Surrogate-model predictions

{"formula": "β-SiC", "case": "(Ca_{Si} + Ni_{i}) complex", "xc": "estimated HSE06", "binding energy (positive if they attract) (Ca_Si(-1) + Ni_i(0) → Ca_Si–Ni_i(-1)) [eV]": 1.46}
{"formula": "HfO2", "sg": "Pca21", "case": "As on O's site next to a vacancy of Hf", "xc": "ML-estimated HSE06", "binding energy (positive if they attract) (Fermi level at the conduction band's bottom) [eV]": 0.3}